Rough figures, taken from calculations and perturbed at random

crystal  symmetry  system  functional  remark  result
rhombohedral lanthanum aluminum oxide  -  Sr_La-Mg_Al associate  approximate HSE06  the host may rearrange around Mg_Al–Sr_La(+2); the host may rearrange around Mg_Al–Sr_La(+1)  (2+/+) CTL below the CBM 5.35 eV
β-gallia  -  Li_Ga-F_O associate  approximate HSE06  -  (2+/+) CTL below the CBM 4.07 eV
hafnon (hafnium orthosilicate)  -  H_i-Y_Hf associate  approximate HSE06  -  (0/2−) CTL below the CBM 1.98 eV
ZB gallium(III) arsenide  -  Zn_Ga-Si_As associate  approximate HSE06  -  (0/−) CTL below the CBM 1.23 eV
h-boron nitride  P6_3/mmc  C_N-C_N associate  approximate HSE06  -  (0/−) CTL below the CBM 3.53 eV
4H-carborundum  -  P_C-N_C associate  approximate HSE06  -  donor ionization energy (+/0) 0.41 eV
β-trisilicon tetranitride  -  O_N-C_N associate  approximate HSE06  -  (2+/+) CTL below the CBM 5.29 eV
cubic Y2O3  Ia-3  vacancy of O next to a vacancy of O  approximate HSE06  at or just beyond a band edge in HSE06  (−/3−) CTL below the CBM -0.02 eV
carbon  Fd-3m  Mg_C  approximate HSE06  -  donor ionization energy (+/0) 4.04 eV
zinc-blende indium(III) phosphide  -  V_In-O_P associate  approximate HSE06  O_P–v_In(+2) can rearrange into a lower defect; O_P–v_In can rearrange into a lower defect; the host may rearrange around O_P–v_In(+2)  (2+/0) CTL below the CBM 0.92 eV
rutile (titania)  -  Ga_Ti  approximate HSE06  sensitive to the host's soft mode  (0/−) CTL below the CBM 3.28 eV